Estimates, from a fitted model

For each compound: ML-estimated bandgap [eV]; ML-estimated Debye characteristic temperature [K]; ML-estimated highest optical mode frequency [meV]; ML-estimated volume per atom [Å³]
Cu6PS2.5Se2.5Cl 1.88 250 58.6 18.15
Cs3As4F15 5.68 160 77.9 19.67
Bi2S0.4O2.6 2.31 200 74.0 17.77
Rb6Nb5Ga6Se17 (rubidium niobium gallium selenide) 1.54 160 40.0 28.8
AlAs0.01P0.99 2.44 540 55.4 20.5
LiCu3HfS4 2.62 270 53.9 18.82
EuTlAsSe4 1.14 150 33.6 28.1
Cs2WOCl5 1.24 130 94.8 29.3